tetragonal Sr4Ti3O10 (#139) by ML-r2SCAN, without spin-orbit coupling, over all directions => effective mass of electrons 0.66 m_0
amorphous Nb37Hf35La28 oxide by ML-r2SCAN with HSE06's shift (remark: a learned potential made the glass; this method failed a lab check) => predicted Tauc band gap 4.53 eV